Approximate values from a learned model (not simulated directly)

trigonal FLu<sub>2</sub>O<sub>6</sub> (space group P-31m) by ML-QSGW → predicted E<sub>g</sub> 5.5 eV